Estimated by a model fitted to DFT

## monoclinic hafnium oxide, nearest-neighbor Cu_i–Hf_i pair
ML-estimated DFT-HSE06 results
remark: shallow levels aren't counted
(+5/+4) transition level above the valence band: 3.26 eV